Estimates, from a fitted model

Columns: ML-estimated volume per atom [Å³/atom]; ML-estimated elastic modulus [GPa]; ML-estimated characteristic Debye temperature [K]; ML-estimated bulk modulus [GPa]
GdNi2P2 is 14.08 198 374 130
Ta2CuSe6 is 22.0 54 195 45
CuAg2H2Pb2BrO2 is 17.19 40.1 160 40
NaCa4Al2B8Cl3O18 (P42nm, No. 102) is 12.19 100 530 80
SrAl2Bi2O7 is 15.64 86 319 70
TaSe1.93S0.07 is 21.8 68 200 48
AlH4C4Br3As2 is 18.76 13.3 164 10
CuC5IO5 is 16.37 21.8 220 15
DyPdNbS6 is 20.0 70 271 59
ScH22C4O10Cl3 is 9.81 20.7 317 16
SrIn2PdO5 (P4/mbm, No. 127) is 12.96 158 378 140
Pr2MnFeO6 is 11.95 172 426 150
Y5In4Pt2 is 24.1 106 249 80
Ba3Mo2Ge3O12 is 15.36 101 351 90
Tb2Cd3Ni2 is 20.5 83 228 75
O5S2Tm2 is 13.49 105 342 100
La2IrSO6 is 13.62 121 332 120
SiNi2C2 is 9.91 206 511 190
Li3RhO3 is 9.30 120 492 90
rubidium tin bromide is 36.4 20.2 135 16
K2FeCuC6O6 is 15.92 41.8 329 42
Fe2Si2S2O7F7 is 13.13 58 376 36
Ca10B2Sb9 is 28.9 54 237 41
NaAl4Se6O15F7 is 12.96 71 375 39
BiCr2Si2 is 16.47 140 346 90
CoGe4H6O6 is 12.13 38.6 307 27
MnTl6S4 is 26.6 25.7 119 24
Na2Cu3P4O12 is 12.28 58 382 44
Sn2Au7 is 18.17 59 139 120
Cd5Fe3BrO9 is 13.48 103 334 130
Y2CBrN3 is 17.40 68 305 80
K3Mn2Cl5 is 26.9 26.4 219 21